Estimated by a model fitted to DFT

The Br–vacancy complex (Br_O–V_O) in ferroelectric orthorhombic HfO2 was studied in ML-estimated HSE06 (remark: shallow levels aren't counted), where its (3+/2+) triple donor level below the conduction band equals 2.28 eV.